Formula  Theory  Remark  Work of separation [J/m²]
film of GaSe(0001) [P6₃/mmc] on tetragonal Sn(101)  ML-r2SCAN+rVV10  this method failed a lab check  0.3